Surrogate-model predictions

surrogate r2SCAN+rVV10 gives the Cu (111)/LaGa2 (10-12) interface an interface separation energy of 2.3 J/m2. surrogate r2SCAN+rVV10 gives the HfN (110)–Al3Sc (111) interface (remark: this method has passed no lab check, and failed one on pairs that react) a work of interfacial separation per unit area of 3.1 J/m2. surrogate r2SCAN+rVV10 predicts that P63/mmc PtSn(10-11) on Cmcm ScSi(111) has an interface separation energy of 2.6 J/m2. surrogate r2SCAN+rVV10 gives the VRh3 (111)/Os (0001) interface an interface separation energy of 6.2 J/m2. surrogate r2SCAN+rVV10 gives the PdHg (101)/NbB2 (10-11) interface an interface separation energy of 2.2 J/m2. surrogate r2SCAN+rVV10 gives the tetragonal YSi2 (103)/Y2SiO5 (11-1) interface (remark: this method failed a lab check: work of separation) an interface separation energy of 1 J/m2. surrogate r2SCAN+rVV10 gives the NbP (001)/B4C (010) interface (remark: this method failed a lab check: work of separation) an interface separation energy of 4.5 J/m2. surrogate r2SCAN+rVV10 predicts that Cmce BaB2Se6(001) on Fm-3m NaCl(110) has an interface separation energy of 0.2 J/m2. surrogate r2SCAN+rVV10 predicts that P6/mmm VB2(10-11) on Cmcm InVO4(010) (remark: this method failed a lab check: work of separation) has an interface separation energy of 1.5 J/m2. surrogate r2SCAN+rVV10 gives the TiAl-terminated Ti3AlC (001)–Pt (111) interface (remark: this method has passed no lab check, and failed one on pairs that react) a work of interfacial separation per unit area of 5.1 J/m2. surrogate r2SCAN+rVV10 gives the MgF2 (101)–Al (111) interface (remark: this method failed a lab check: a work of adhesion's change between two substrates) a work of interfacial separation per unit area of 0.3 J/m2. surrogate r2SCAN+rVV10 gives the monoclinic Ga2O3 (100)/PtGeSe (100) interface an interface separation energy of 0.7 J/m2. surrogate r2SCAN+rVV10 gives P63/mmc Mg(0001) on P-3m1 TiTe2(0001) an interface separation energy of 0.7 J/m2. surrogate r2SCAN+rVV10 gives the Ti2N (110)/TiSi2 (010) (Cmcm) interface an interface separation energy of 4.1 J/m2. surrogate r2SCAN+rVV10 gives the Zr3GeO8 (101)/ScAlN2 (100) [wurtzite (11-20)] interface an interface separation energy of 2.1 J/m2. surrogate r2SCAN+rVV10 gives the CuPN2 (101)/Cu2HgSiTe4 (110) interface an interface separation energy of 1 J/m2.